Surrogate-model predictions

surrogate HSE06 predicts that a complex of Hf in place of one B atom and a P atom occupying a B site in zinc-blende BN (remark: shallow levels aren't counted) has a thermodynamic 0/-1 level above the valence band of 4.83 eV.